# Approximate values from a learned model for materials that may not exist (not calculations)

Calculations on GaAuTi2 (space group P4/mmm) with ML-r2SCAN yield an interband part of Im ε(ω) at a photon energy of 1 eV of 28.6.